Machine-learning estimates, not calculations

Formula & Case & Method & Binding energy of the complex for neutral pair from neutral constituents (positive if bound) [eV] \\
\hline
ferroelectric orthorhombic hafnium(IV) oxide & Lu on the Hf site paired with Re on the Hf site & estimated HSE & 3.58 \\